Output of a DFT surrogate for materials that may not exist (not simulated directly):

We ran ML-r²SCAN+rVV10 on the interface between Zn (0001) and B-terminated CuAl2-type Ta2B (001) (remark: this method failed a lab check) and found that its contact angle is 0 degrees.
We ran ML-r²SCAN on PaNaO3 in #148 (300 K) and found that its lattice thermal diffusivity is 1.8 mm²/s.
We ran ML-r²SCAN on SnMgY2O6 in #14 (300 K) and found that its tunnelling percent of conductivity is 11.
We ran ML-r²SCAN+SOC on AlInF4 in C2/c and found that its valence spin splitting is 0.0 meV.
When Si11H21C8N6 in #4 is calculated with ML-r²SCAN+rVV10 shifted to the HSE06 gap, the predicted onset above band gap is 0.14 eV.
When Sc3YC2S2 in #156 is calculated with ML-r²SCAN, the elastic constant (C11) is 245 GPa.
When Ir20In5Y2Sr3 in #216 is calculated with ML-r²SCAN, the absorption of a small sphere in water (400 to 700 nm) is 12 μm²/μm³.
We ran ML-r²SCAN shifted to the HSE06 gap on Cs3B12H12I in #166 and found that its refractive index at long wavelengths is 1.8.
We ran ML-r²SCAN on Pt9YBa2 in #166 and found that its interband ε2 (2 eV) is 23.
We ran ML-r²SCAN on Ag2MgSc in #123 and found that its plasmonic quality −ε1/ε2 at 633 nm is 0.4.
When KBe2B3O7 in #31 is calculated with ML-r²SCAN, the hole density of states mass is 12 m_e.
We ran ML-r²SCAN on InNi2Ge in #11 and found that its least unscreened plasma energy over polarisations is 4.7 eV.